# Values estimated by a neural network for known or invented materials (not calculations)

formula  symmetry  case  theory  remark  result
Sn₂Ni₄YGe₄  I4̄2m  -  ML-DFT-r2SCAN  -  estimated fundamental gap including spin–orbit effects 0.00 eV
Sb2Te3  R-3m  Zn on Sb's site, in the growth that favours it most  ML-r2SCAN+rVV10 with HSE06 band edges  further charges may be stable  formation energy in the -1 charge state with the Fermi level at the valence band maximum 0.28 eV
Rh₂SeSCl₂  Cm  -  ML-r2SCAN+rVV10  -  density-of-states mass of conduction electrons 1.17 m_0
Ta2NbS6  P63/mcm  -  ML-DFT-r2SCAN  -  net magnetic moment μ 0.003 μB/atom
CaLa₃B₂₄  P4/mmm  -  ML-DFT-r2SCAN  probably metallic, and in good metals electrons carry most of the heat  κ_min 2.42 W/m·K
FeMg₇O₈  Ama2  -  ML-DFT-r2SCAN  -  Fröhlich α (holes) 7.8
W₂Gd₃Na₃O₁₂  Ia3̄d  -  ML-DFT-r2SCAN  -  energy of cohesion 6.15 eV atom⁻¹
CuPt₂B  Cmcm  -  ML-DFT-r2SCAN  -  interband imaginary permittivity ε″ at 0.5 eV 34.9
ThBe₂Pr₂O₇  P4̄2₁m  -  ML-DFT-r2SCAN  -  piezoelectric voltage constant g33 maximized over crystal orientation 16 mV m/N
Al₄AgIrY₂  Amm2  -  ML-DFT-r2SCAN  -  Fermi velocity vF (rms) 5.08 ×10⁵ m/s
YH  Fm3̄m  -  ML-DFT-r2SCAN  -  σ_abs/V for a small spherical nanoparticle in water at λ = 400–700 nm 23.1 μm²/μm³
Li2AgAs  Cmcm  -  ML-r2SCAN+rVV10  -  hole density-of-states effective mass 0.53 m_0
CsZnF6  P-1  at 300 K  ML-r2SCAN+U  -  median mean free path Λ of thermal energy carriers 5.4 nm
IrGa  Pmma  -  ML-DFT-r2SCAN  -  minimum unscreened plasma frequency 4.37 eV
Zn₂Cu₃O₅  P2/m  -  ML-r2SCAN+U  -  maximum phonon gap width Δω_max 0 cm^-1
Mo₄Fe₄Zr₁₆N₅  C2/m  (001) surface  ML-DFT-r2SCAN  -  mean in-plane tensile surface stress 1.47 N/m
MgSrAg2Te2F2  P4mm  -  ML-DFT-r2SCAN  -  vibrational contribution to the free energy at 50 K 25.4 meV/atom
CrZnSr₂O₆  P2₁  -  ML-DFT-r2SCAN  -  rate of change of the band gap with pressure -34 meV/GPa
Pb₃F₁₀  P1̄  -  ML-DFT-HSE06  -  density 6.89 g/cm3
Ga₅Zn₄MnMg₂  Cmmm  -  ML-DFT-r2SCAN  -  ρλ product along the best axis 12.7 ×10⁻¹⁶ Ω m²
TiCo3Ga2  P4/mmm  -  ML-DFT-r2SCAN  -  lowest plasmon energy ħω_pl 17.1 eV
PtNi₃Zn₈Mg₈  R3m  -  ML-DFT-r2SCAN  -  Fermi velocity vF (rms) 5.96 ×10⁵ m/s
Co₄ScY₃Ba₁₂O₂₄  Pmm2  -  ML-r2SCAN+U  -  vibrational contribution to the free energy at 1000 K -312 meV/atom
Mn₈Sn  I4/mmm  -  ML-DFT-r2SCAN  -  Fermi velocity vF (rms) 3.06 ×10⁵ m/s